Surrogate-model predictions for possibly hypothetical materials.

Crystal	Space group	Case	Functional	γ_surf [J/m^2]
rhombohedral Li4(CN)I3	R3m, rhombohedral	(0001) facet	ML-r²SCAN	0.08
GdNi3	P63/mmc	(10-10) surface	ML-r²SCAN	1.67